{"compound": "K2LiNp2S6", "space_group": "C2/m", "method": "ML-r2SCAN+rVV10", "formation energy per atom [eV per atom]": -1.63}
{"compound": "amorphous titanium silicon oxide (Si/(Ti+Si) = 0.2)", "method": "ML-r2SCAN with HSE06's shift", "remark": "a learned potential made the glass; this method failed a lab check", "estimated optical gap E_opt from Tauc extrapolation [eV]": 4.15}
{"compound": "Gd12Co6Bi", "space_group": "Im-3", "method": "ML-r2SCAN", "estimated energy gap [eV]": 0.00}
{"compound": "CuPd(110) on Y2O3(110) (bixbyite structure)", "method": "ML-r2SCAN+rVV10 with HSE06 band edges", "electron barrier height [eV]": 2.82}
{"compound": "S in the Ru matrix (T = 550 K)", "method": "ML-r2SCAN", "grain boundary segregation free energy [eV]": -1.68}
{"compound": "La2Rb2O2TeSe", "space_group": "P4mm", "system": "Zr_La", "method": "ML-DD-RSH-CAM", "remark": "further charges may be stable", "trap level Et − Ev (0/−) [eV]": 3.74}
{"compound": "a-InScOx (In:Sc = 70:30)", "method": "ML-r2SCAN+rVV10", "remark": "a learned potential made the glass", "formation energy [eV per atom]": -2.38}
{"compound": "amorphous Ga33Te48S19", "method": "ML-r2SCAN with HSE06's shift", "remark": "a learned potential made the glass; this method failed a lab check", "estimated optical gap E_opt from Tauc extrapolation [eV]": 0.92}
{"compound": "a-Si0.5Na0.28Al0.22Ox", "method": "ML-r2SCAN", "remark": "a learned potential made the glass", "DC dielectric constant": 5.65}
{"compound": "Ir8Si3", "space_group": "P-1", "method": "ML-r2SCAN", "elastic shear modulus [GPa]": 109}
{"compound": "amorphous silicon magnesium phosphorus aluminum oxynitride (Si0.45Mg0.22P0.21Al0.12O1.029N0.53)", "method": "ML-r2SCAN with HSE06's shift", "remark": "a learned potential made the glass; this method failed a lab check", "estimated optical gap E_opt from Tauc extrapolation [eV]": 5.46}
{"compound": "largely disordered WY on amorphous ZrO2 with 7 O/nm² between them", "method": "ML-r2SCAN", "remark": "a learned potential made the glass; this method failed a lab check", "effective work function of the metal on the dielectric [eV]": 3.47}
{"compound": "(021) Sr3Si2Sn surface", "space_group": "Fmm2", "method": "ML-r2SCAN", "γ_surf [J m-2]": 0.64}
{"compound": "CoIrAl2", "space_group": "Fm-3m", "method": "ML-r2SCAN+rVV10", "bulk elastic modulus [GPa]": 208}
{"compound": "C18H16BrN2OAs", "space_group": "P-1", "method": "ML-HSE06", "estimated energy gap [eV]": 3.58}
{"compound": "(021) La2PtIn surface", "space_group": "Cmcm", "method": "ML-r2SCAN+rVV10", "γ_surf [J m-2]": 1.02}